Formula; Symmetry; Functional; Remark; Highest Γ-point phonon frequency [cm-1]
KO₈P₂Ta; No. 15; ML-DFT (r2SCAN); without LO-TO splitting; 1279
GaNpTe₄; No. 36; ML-r2SCAN+rVV10; without LO-TO splitting; 206
BClF₆In₂Sr; No. 129; ML-DFT (r2SCAN); without LO-TO splitting; 1068
AlPTe₄; No. 112; ML-r2SCAN+rVV10; without LO-TO splitting; 387
Ag₂Ca₇MgO₁₆Ta₂; No. 13; ML-DFT (r2SCAN); without LO-TO splitting; 773
BaFr₂O₂; No. 141; ML-PBE0; without LO-TO splitting; 341
RhIrPt; Cmcm; ML-DFT (r2SCAN); without LO-TO splitting; 214
CdGa2SiP4; I-42m; ML-r2SCANh; without LO-TO splitting; 478
BaK₂O₇P₂; No. 15; ML-DFT (r2SCAN); without LO-TO splitting; 1156
AlBa₃N₃; No. 63; ML-DFT (r2SCAN); without LO-TO splitting; 693
Hf₆N₅Na₅Zr₄; No. 139; ML-DFT (r2SCAN); without LO-TO splitting; 590
As₂Mn₃O₈; No. 82; ML-r2SCAN+U; without LO-TO splitting; 847
Ag₂FeO₄Sc; No. 164; ML-r2SCAN+U; without LO-TO splitting; 665
AuInTi; No. 216; ML-DFT (r2SCAN); without LO-TO splitting; 200
F₄SrZn; No. 88; ML-r2SCAN+U; without LO-TO splitting; 468
O₁₂Pb₃Sr₃W₂; No. 15; ML-DFT (r2SCAN); without LO-TO splitting; 845
Rb2PbIn2O6; C2/m; ML-r2SCANh; without LO-TO splitting; 522
Sm2ThO5; P21/c; ML-DFT (r2SCAN); without LO-TO splitting; 648
NSbSi; No. 6; ML-r2SCAN+rVV10; without LO-TO splitting; 1046
Ga₂InP₃; No. 9; ML-r2SCANh; without LO-TO splitting; 379
Ca₂MoO₆Sr; No. 146; ML-DFT (r2SCAN); without LO-TO splitting; 759
CrF₅Mo; No. 14; ML-r2SCAN+U; without LO-TO splitting; 601
Co3F8; P21/c; ML-r2SCAN+rVV10; without LO-TO splitting; 638
AgS₃Sb; No. 148; ML-r2SCAN+rVV10; without LO-TO splitting; 342
As₄Cd₂SnTi; No. 63; ML-r2SCAN+rVV10; without LO-TO splitting; 312
FrOH·H₂O; No. 38; ML-r2SCAN0; without LO-TO splitting; 3611
NaO₃Ta; No. 57; ML-DFT (r2SCAN); without LO-TO splitting; 943
GeSc₂Te₄; No. 12; ML-r2SCAN+rVV10; without LO-TO splitting; 245
AlCoF₅; No. 12; ML-r2SCAN+U; without LO-TO splitting; 691
KLuO₄Zr; No. 113; ML-r2SCAN+U; without LO-TO splitting; 733
Al₂Ir₄Nb₃Sb₃; No. 215; ML-r2SCAN+rVV10; without LO-TO splitting; 308
F₃FeLi; No. 36; ML-DFT (r2SCAN); without LO-TO splitting; 524